Surrogate-model predictions

cubic Ca3BiN(100) with a δ-NbN(100) overlayer
functional: surrogate r²SCAN+rVV10
remark: this method failed a lab check: work of separation
work of separation: 1.1 J/m²

monoclinic Ba2Bi2O5(100) with a hexagonal Ti(10-10) overlayer
functional: surrogate r²SCAN+rVV10
remark: this method failed a lab check: work of separation
work of separation: 3.5 J/m²